Estimates, from a fitted model

For each compound: ML-estimated band gap [eV]; ML-estimated polycrystalline bulk modulus [gigapascals]
tetragonal SnHgRb2S4 [I-42m] | 2.7, 21.4
Cs2AgBi0.49Sb0.51Br6 | 2.1, 23.0
BaAu(ClO3)5 | 3.1, 16.1
Pb0.86Sr0.14Te | 0.50, 41.1
YbAlBaO3F2 | 3.8, 100
K0.7Na0.3AsSe2 | 1.9, 17.3
Sr2SiSe4 | 2.9, 35.2
Se0.25S0.75 | 2.3, 10.5